Estimated by a model fitted to DFT

We ran ML-r²SCAN on migration of the bromine interstitial in orthorhombic YF3 (yttrium trifluoride) (space group Pnma, no. 62) (orthorhombic, charge state +1) and found that its migration barrier is 0.81 eV.

We ran ML-predicted HSE06 on a vacancy–fluorine defect pair (V_Sb–F_Sb) in cubic gallium antimonide and found that its pair binding energy for F_Sb^0 + V_Sb^-1 → (F_Sb-V_Sb)^-1 (positive means attraction) is 0.79 eV.

When Se migration by the interstitial mechanism in GaN (space group P63mc) (wurtzite, charge 0) is calculated with ML-predicted r²SCAN, the migration barrier is 1.23 eV.

When a vacancy–antimony defect pair (V_Al–Sb_Al) in rhombohedral LAO is calculated with surrogate HSE06 (remark: shallow levels aren't counted), the transition level ε(+2/−1) measured from the VBM is 0.85 eV.

We ran ML-predicted HSE06 on a nickel–aluminum defect pair (Ni_Ga–Al_Ga) in 3C-gallium(III) phosphide and found that its pair binding energy for Al_Ga^0 + Ni_Ga^-1 → (Al_Ga-Ni_Ga)^-1 (positive means attraction) is 0 eV.

When Ca on Al's site next to interstitial F in alpha-Al2O3 (space group R-3c) is calculated with ML-estimated HSE06 (remark: shallow levels aren't counted), the transition level ε(+1/0) measured from the VBM is 0.57 eV.

We ran estimated HSE06 on Be on Zr's site next to interstitial N in monoclinic ZrO2 (space group P21/c) and found that its pair binding energy for Fermi level at the host's own trapped hole's level (positive means attraction) is 2.41 eV.

We ran estimated HSE06 on a chlorine–carbon defect pair (Cl_As–C_As) in zinc blende gallium(III) arsenide (space group F-43m, no. 216) (remark: shallow levels aren't counted) and found that its transition level ε(0/−1) measured from the VBM is 1.21 eV.

When a lanthanum–aluminum defect pair (La_Sr–Al_Sr) in tetragonal STO is calculated with estimated HSE06, the pair binding energy for neutral pair from neutral constituents (positive means attraction) is -0.17 eV.

When migration of the palladium interstitial in tetragonal ZrSiO4 (zirconium orthosilicate) (space group I4_1/amd, no. 141) (zircon-type, charge state +1) is calculated with estimated r²SCAN, the migration barrier is 0.47 eV.

We ran ML-estimated HSE06 on a fluorine–aluminum defect pair (F_Se–Al_W) in 2H-tungsten diselenide (space group P6_3/mmc, no. 194) (remark: shallow levels aren't counted) and found that its transition level ε(0/−1) measured from the VBM is 0.08 eV.

When N on F's site next to interstitial H in CaF2 (space group Fm-3m) is calculated with ML-HSE06 (remark: shallow levels aren't counted), the transition level ε(+2/+1) measured from the VBM is 1.92 eV.

We ran ML-predicted HSE06 on a sodium–gallium defect pair (Na_i–Ga_Al) in wurtzite aluminum nitride (space group P6_3mc, no. 186) and found that its pair binding energy for Ga_Al^0 + Na_i^+1 → (Ga_Al-Na_i)^+1 (positive means attraction) is 0.09 eV.

We ran ML-HSE06 on a carbon–vacancy defect pair (C_i–V_Si) in diamond cubic silicon (remark: shallow levels aren't counted) and found that its transition level ε(0/−1) measured from the VBM is 0.93 eV.

When the bismuth–vacancy pair (E center) (V_Ge–Bi_Ge) in diamond-cubic germanium (space group Fd-3m, no. 227) is calculated with surrogate HSE06, the pair binding energy for E_F at midgap (positive means attraction) is 1.48 eV.

When vacancy-assisted diffusion of substitutional phosphorus on oxygen sites in cubic MgO (magnesia) (space group Fm-3m, no. 225) (rock-salt, charge state 0) is calculated with surrogate HSE06, the migration barrier is 4.08 eV.